Surrogate-model predictions

crystal; space group; system; functional; remark; result
monoclinic Ga2O3; -; first-neighbour pair formed by the S-on-O substitution and the Ni_i defect; ML-predicted HSE06; shallow levels aren't counted; transition level above valence band (+6/+4) 0.64 eV
rock-salt MgO; -; Se_O-Ti_Mg pair; ML-predicted HSE06; -; binding energy (positive if they attract) (Fermi level at the conduction band's bottom) 0.51 eV
CuAu-I ordered InGaAs2; P-4m2; Al on the Ga site next to Cd in place of one In atom, an ordered alloy; ML-HSE06; -; fixed-charge binding energy for Al_Ga(0) + Cd_In(-1) → Al_Ga–Cd_In(-1) -0.02 eV
bixbyite In2O3; -; Ca_In-Lu_In complex; ML-HSE06; -; binding energy (positive if they attract) (Fermi level at the host's own trapped hole's level) 0.17 eV